Surrogate-model predictions

{"compound": "BaHCl(001) on KCuO2(010)", "method": "ML-r²SCAN+rVV10", "work of separation [J/m²]": 0.17}
{"compound": "Nb(110)/NaTaO3(001)", "method": "ML-r²SCAN+rVV10", "remark": "this method failed a lab check: a work of adhesion's change between two substrates", "work of separation [J/m²]": 1.9}
{"compound": "P4/mmm NbIr(110) on Fm-3m RaF2(111)", "method": "ML-r²SCAN+rVV10", "remark": "this method failed a lab check: work of separation", "work of separation [J/m²]": 1.16}
{"compound": "Pd7Se2(001) on CoSi2(110)", "method": "ML-r²SCAN+rVV10", "work of separation [J/m²]": 3.02}
{"compound": "Ba2Nb5O9(001) on Ni(110)", "method": "ML-r²SCAN+rVV10", "work of separation [J/m²]": 2.03}
{"compound": "Pm-3m ScAl3(110) on Pnma ScAlO3(001)", "method": "ML-r²SCAN+rVV10", "remark": "this method failed a lab check: work of separation", "work of separation [J/m²]": 1.83}
{"compound": "Cs(100) on Nb(100)", "method": "ML-r²SCAN+rVV10", "work of separation [J/m²]": 0.7}
{"compound": "PbSb2O6(10-11) on BaMoO4(101)", "method": "ML-r²SCAN+rVV10", "work of separation [J/m²]": 0.81}